{"formula": "Cu3 Ga9 Ge1 Mn1 O22", "sg": "Pmmm", "xc": "ML-r²SCAN", "max. atomic moment [Bohr magnetons]": 2.90}
{"formula": "P4 Sn2 Sr1 Zn1", "sg": "I-4", "case": "vacant P site", "xc": "ML-r²SCAN with HSE06 band edges", "remark": "further charges may be stable", "(-1/0) charge transition level below the CBM [eV]": 0.70}